# Estimates from a network trained on simulations for real and hypothetical materials (not first-principles results)

We ran ML-r2SCAN+rVV10 on cubic MgAg(111) on a monoclinic Cu₆Sn₅(001) substrate (remark: this method failed a lab check) and found that its ideal work of separation (W_sep) is 1.99 J/m2. We ran ML-r2SCAN+rVV10 on tetragonal FePd(001) on a trigonal Sb₂Te(0001) substrate (remark: this method failed a lab check) and found that its ideal work of separation (W_sep) is 2.00 J/m2.